Estimates for ideal, clean interfaces

* Fm3̄m silver(111)/P6₃/mmc indium monoselenide (0001) junction: ML-predicted r2SCAN+rVV10 (remark: this method failed a lab check: work of separation) W_sep 0.59 J m⁻²
* P4/mmm titanium aluminide (001)/Fm3̄m nickel(100) junction: ML-predicted r2SCAN+rVV10 W_sep 5.75 J m⁻²
* Fm3̄m lanthanum antimonide (100)/P6₃/mmc vanadium aluminum carbide (0001) junction: ML-predicted r2SCAN+rVV10 W_sep 2.45 J m⁻²
* Pm-3m TiRe(111) on I-42m Cu2HgGeS4(110): ML-predicted r2SCAN+rVV10 (remark: this method failed a lab check: work of separation) W_sep 3.48 J m⁻²
* P2₁3 cobalt monosilicide (100)/Im3̄m molybdenum(100) junction: ML-predicted r2SCAN+rVV10 W_sep 4.86 J m⁻²
* Fm-3m Pt(110) on Fm-3m Rb2S(111): ML-predicted r2SCAN+rVV10 (remark: this method failed a lab check: work of separation) W_sep 0.94 J m⁻²
* Pnma nickel germanide (101)/Pnma antimony selenide (101) junction: ML-predicted r2SCAN+rVV10 (remark: this method failed a lab check: work of separation) W_sep 1.2 J m⁻²
* P2₁/c strontium metaniobate (010)/F4̄3m boron nitride (110) junction: ML-predicted r2SCAN+rVV10 W_sep 1.33 J m⁻²
* Fd-3m PrPt2(110) on R-3m NaLuS2(10-14): ML-predicted r2SCAN+rVV10 (remark: this method failed a lab check: work of separation) W_sep 1.24 J m⁻²
* Cmcm zirconium digermanide (001)/Pm3̄m HoHg(100) junction: ML-predicted r2SCAN+rVV10 W_sep 2.61 J m⁻²
* P4₂/mnm CoGa₃(111)/R3̄m KYS₂(101̄4) junction: ML-predicted r2SCAN+rVV10 (remark: this method failed a lab check: work of separation) W_sep 0.75 J m⁻²
* P4/mmm PdHg(111)/Fm3̄m potassium chloride (110) junction: ML-predicted r2SCAN+rVV10 (remark: this method failed a lab check: work of separation) W_sep 0.54 J m⁻²